Machine-learning estimates, not calculations

{"compound": "interface between CuPd (110) and B-type pentoxide-structured Nb2O5 (100)", "method": "ML-r2SCAN+rVV10", "remark": "this method failed a lab check: a work of adhesion's change between two substrates", "interfacial cleavage energy [J m⁻²]": 1.08}
{"compound": "interface between Ca (001) and molybdenum disilicide-structured MoSi2 (101)", "method": "ML-r2SCAN+rVV10", "remark": "this method has passed no lab check, and failed one on pairs that react", "interfacial cleavage energy [J m⁻²]": 2.23}
{"compound": "P63/mmc Lu(10-11) on P-62m Pd2Si(0001)", "method": "ML-r2SCAN+rVV10", "work of separation (WoS) [J m⁻²]": 3.86}
{"compound": "NdHg (110) [Pm-3m]/La (0001) [P6_3/mmc] junction", "method": "ML-r2SCAN+rVV10", "work of separation (WoS) [J m⁻²]": 1.86}
{"compound": "MnIr (112) [P4/mmm]/Sb (0001) [R-3m] junction", "method": "ML-r2SCAN+rVV10", "work of separation (WoS) [J m⁻²]": 2.14}
{"compound": "Zr3GeO8 (001) [I-42m]/HfO2 (010) [Pbca] junction", "method": "ML-r2SCAN+rVV10", "work of separation (WoS) [J m⁻²]": 3.49}
{"compound": "Fm-3m Au(111) on Fm-3m Rh2P(111)", "method": "ML-r2SCAN+rVV10", "work of separation (WoS) [J m⁻²]": 2.33}
{"compound": "P63/mmc Nb2GaC(0001) on P6/mmm VB2(10-11)", "method": "ML-r2SCAN+rVV10", "work of separation (WoS) [J m⁻²]": 5.01}
{"compound": "Pd16S7 (110) [I-43m]/RbSmS2 (10-14) [R-3m] junction", "method": "ML-r2SCAN+rVV10", "remark": "this method failed a lab check: work of separation", "work of separation (WoS) [J m⁻²]": 1.22}
{"compound": "Fm-3m YH2(111) on P3121 IrGe4(10-11)", "method": "ML-r2SCAN+rVV10", "work of separation (WoS) [J m⁻²]": 1.93}
{"compound": "InSe (0001) [P6_3/mmc]/Bi2O2S (021) [Pnnm] junction", "method": "ML-r2SCAN+rVV10", "work of separation (WoS) [J m⁻²]": 0.26}
{"compound": "I4/m Ti5Se4(100) on F-43m LiZnN(110)", "method": "ML-r2SCAN+rVV10", "remark": "this method failed a lab check: work of separation", "work of separation (WoS) [J m⁻²]": 1.2}
{"compound": "CuSbS2 (001) [Pnma]/Zr3GeO8 (101) [I-42m] junction", "method": "ML-r2SCAN+rVV10", "work of separation (WoS) [J m⁻²]": 0.98}
{"compound": "Pa-3 PdAs2(110) on Pnma LaLuO3(100)", "method": "ML-r2SCAN+rVV10", "remark": "this method failed a lab check: work of separation", "work of separation (WoS) [J m⁻²]": 1.13}
{"compound": "Cs2PtC2 (10-10) [P-3m1]/HfZrO4 (102) [P2_1] [ferroelectric hafnia (210)] junction", "method": "ML-r2SCAN+rVV10", "work of separation (WoS) [J m⁻²]": 0.83}
{"compound": "CuAu3 (111) [Pm-3m]/Co2MnGe (100) [Fm-3m] junction", "method": "ML-r2SCAN+rVV10", "work of separation (WoS) [J m⁻²]": 3.18}
{"compound": "Ta2C (01-11) [P-3m1]/Sr2Si (001) [Pnma] junction", "method": "ML-r2SCAN+rVV10", "remark": "this method failed a lab check: work of separation", "work of separation (WoS) [J m⁻²]": 1.63}
{"compound": "Ta5B6 (010) [Cmmm]/CdSnAs2 (101) [I-42d] junction", "method": "ML-r2SCAN+rVV10", "remark": "this method failed a lab check: work of separation", "work of separation (WoS) [J m⁻²]": 1.68}
{"compound": "LaYO3 (110) [Pnma]/ZnSiAs2 (100) [I-42d] junction", "method": "ML-r2SCAN+rVV10", "work of separation (WoS) [J m⁻²]": 1.01}
{"compound": "Pm-3m PdCu3(100) on P63/mmc YCuO2(10-10)", "method": "ML-r2SCAN+rVV10", "remark": "this method failed a lab check: work of separation", "work of separation (WoS) [J m⁻²]": 1.39}
{"compound": "TiAl (001) [P4/mmm]/Rh (100) [Fm-3m] junction", "method": "ML-r2SCAN+rVV10", "work of separation (WoS) [J m⁻²]": 6.55}
{"compound": "Co2B (101) [I4/mcm]/BiTaO4 (010) [Pnna] junction", "method": "ML-r2SCAN+rVV10", "remark": "this method failed a lab check: work of separation", "work of separation (WoS) [J m⁻²]": 0.61}
{"compound": "Sr3P2O8 (01-12) [R-3m]/Cr2O3 (01-12) [R-3c] junction", "method": "ML-r2SCAN+rVV10", "work of separation (WoS) [J m⁻²]": 0.89}
{"compound": "ScAlN2 (010) [Pmc2_1] [wurtzite (10-10)]/LaYO3 (100) [Pnma] junction", "method": "ML-r2SCAN+rVV10", "work of separation (WoS) [J m⁻²]": 1.84}
{"compound": "Ra (110) [Im-3m]/TaO2 (110) [P4_2/mnm] junction", "method": "ML-r2SCAN+rVV10", "work of separation (WoS) [J m⁻²]": 1.3}
{"compound": "LaMg (100) [Pm-3m]/Sb (01-15) [R-3m] junction", "method": "ML-r2SCAN+rVV10", "work of separation (WoS) [J m⁻²]": 2.33}
{"compound": "LaSn3 (100) [Pm-3m]/Li (110) [Im-3m] junction", "method": "ML-r2SCAN+rVV10", "work of separation (WoS) [J m⁻²]": 1.55}
{"compound": "YMg (110) [Pm-3m]/RuO2 (110) [P4_2/mnm] junction", "method": "ML-r2SCAN+rVV10", "work of separation (WoS) [J m⁻²]": 5.76}
{"compound": "RhSi (100) [P2_13]/SrPd5 (0001) [P6/mmm] junction", "method": "ML-r2SCAN+rVV10", "work of separation (WoS) [J m⁻²]": 3.43}
{"compound": "HfSiS (001) [P4/nmm]/TiAl3 (101) [I4/mmm] junction", "method": "ML-r2SCAN+rVV10", "work of separation (WoS) [J m⁻²]": 1.4}
{"compound": "P4/mmm Ba2Nb5O9(001) on Fd-3m Ti2C(100)", "method": "ML-r2SCAN+rVV10", "work of separation (WoS) [J m⁻²]": 3.6}
{"compound": "HgCdTe2 (112) [P-4m2] [zincblende (110)]/SnTe (110) [Fm-3m] junction", "method": "ML-r2SCAN+rVV10", "work of separation (WoS) [J m⁻²]": 0.54}